Approximate values: calculated results with some random noise added.

For a Be substitutional on Ga neighboring a S substitutional on N in GaN, approximate DFT-HSE06 gives the binding energy (positive if they attract) (between neutral defects) as 4.1 eV.
Note that the approximate DFT-HSE06 binding energy (positive if they attract) (between neutral defects) for a Si substitutional on Hf neighboring an Y substitutional on Hf in ferroelectric orthorhombic HfO<sub>2</sub> is 0.69 eV.
Approximate DFT-HSE06 puts the binding energy (positive if they attract) (between neutral defects) for a substitutional S impurity neighboring Cl at an interstitial site in Si at about 2.13 eV.
The approximate DFT-HSE06 functional places the binding energy (positive if they attract) (between neutral defects) for a vacancy of O next to a vacancy of O in cubic Sc2O3 (Ia-3) at about 0.1 eV.
Question: For a N substitutional on O neighboring a W substitutional on Hf in HfZrO<sub>4</sub> (Pc, an ordered alloy) (remark: a level of N_O–W_Hf may be missing), what is the binding energy (positive if they attract) (between neutral defects) in approximate DFT-HSE06? Answer: about 2.44 eV.
For a Mg substitutional on Si neighboring Si on the C site in 4H-SiC, the binding energy (positive if they attract) (between neutral defects) at the approximate DFT-HSE06 level of theory is about 1.73 eV.
Applied to a F substitutional on O neighboring a Zn substitutional on Ga in β-Ga<sub>2</sub>O<sub>3</sub>, approximate DFT-HSE06 gives the binding energy (positive if they attract) (between neutral defects) as 4.15 eV.
Approximate DFT-HSE06 predicts the binding energy (positive if they attract) (between neutral defects) for a N substitutional on O neighboring an O-site vacancy in ZrSiO<sub>4</sub> (I4<sub>1</sub>/amd) to be about 1.11 eV.
For a system consisting of a Ga substitutional on Zn neighboring a Sn substitutional on Zn in ZnO, the approximate DFT-HSE06 binding energy (positive if they attract) (between neutral defects) is -0.02 eV.
For a substitutional C impurity neighboring the vacancy in Si, the approximate DFT-HSE06 binding energy (positive if they attract) (between neutral defects) is about 0.7 eV.
The approximate DFT-HSE06 prediction for the binding energy (positive if they attract) (between neutral defects) of C on the Si site neighboring a F substitutional on C in 4H-SiC is 2.23 eV.
System: Cd on In's site next to a vacancy of P in zinc-blende InP (F-43m); functional: approximate DFT-HSE06; binding energy (positive if they attract) (between neutral defects): about 2.13 eV.
